{"formula": "ScGaSi2O7", "sg": "P21/c", "xc": "ML-r²SCAN", "mh* [m0]": 4.7}
{"formula": "Rb2Si(BiO3)2", "sg": "R-3m", "xc": "ML-r²SCAN", "mh* [m0]": 3.21}
{"formula": "F6FrPa", "sg": "No. 148", "xc": "ML-r²SCAN", "mh* [m0]": 9.8}
{"formula": "As3MnS6Tl", "sg": "No. 159", "xc": "ML-r2SCAN+rVV10", "mh* [m0]": 4.7}